Surrogate-model predictions

zinc-blende GaP (F-43m), Al on Ga's site next to Li on Ga's site | estimated DFT-HSE06 | binding energy (positive if they attract) (Al_Ga(0) + Li_Ga(-2) → Al_Ga–Li_Ga(-2)) 0.01 eV
monoclinic hafnium oxide, defect pair of arsenic incorporated on the oxygen sublattice and lanthanum incorporated on the hafnium sublattice (AsO–LaHf) | surrogate DFT-HSE06 | binding energy (positive if they attract) (As_O(+1) + La_Hf(-1) → As_O–La_Hf(0)) 0.83 eV
4H-silicon carbide (P63mc, hexagonal), defect pair of lanthanum incorporated on the carbon sublattice and scandium incorporated on the silicon sublattice (LaC–ScSi) | surrogate DFT-HSE06 (remark: shallow levels aren't counted) | transition level below conduction band (0/-1) 1.03 eV
monoclinic gallium oxide, defect pair of zirconium incorporated on the gallium sublattice and a beryllium interstitial (Zr_Ga–Be_i) | ML-predicted DFT-HSE06 (remark: shallow levels aren't counted) | transition level below conduction band (+3/+1) 0.58 eV
monoclinic zirconia, defect pair of tin incorporated on the zirconium sublattice and a beryllium interstitial (Sn_Zr–Be_i) | ML-predicted DFT-HSE06 (remark: shallow levels aren't counted) | transition level above valence band (+2/0) 3.54 eV
wurtzite aluminum nitride (P63mc, hexagonal), defect pair of iodine incorporated on the nitrogen sublattice and a sodium interstitial (I_N–Na_i) | surrogate DFT-HSE06 | binding energy (positive if they attract) (I_N(0) + Na_i(-1) → I_N–Na_i(-1)) 1.08 eV
corundum alumina (R-3c, rhombohedral), silver diffusing interstitially, charge state 0 | ML-estimated DFT-r2SCAN | migration barrier 1.31 eV
quartz (silica) (P3221, trigonal), defect pair of iodine incorporated on the oxygen sublattice and a fluorine interstitial (I_O–F_i) | estimated DFT-HSE06 | binding energy (positive if they attract) (Fermi level at mid-gap) 2.11 eV
disilicon dinitride oxide (Cmc21, orthorhombic), defect pair of rhenium incorporated on the silicon sublattice and a copper interstitial (Re_Si–Cu_i) | surrogate DFT-HSE06 | binding energy (positive if they attract) (Re_Si(+2) + Cu_i(+1) → Re_Si–Cu_i(+3)) -1.05 eV
wurtzite GaN (P63mc), B on Ga's site next to interstitial Fe | ML-estimated DFT-HSE06 (remark: shallow levels aren't counted) | transition level above valence band (+3/+2) 0.2 eV
GaSb (F-43m), Ru migration by the interstitial mechanism, zinc-blende, charge +2 | ML-estimated DFT-r2SCAN | migration barrier 0.88 eV
zincblende indium phosphide (F-43m, cubic), defect pair of arsenic incorporated on the indium sublattice and arsenic incorporated on the indium sublattice (AsIn–AsIn) | ML-estimated DFT-HSE06 | binding energy (positive if they attract) (Fermi level at the valence band's top) -0.91 eV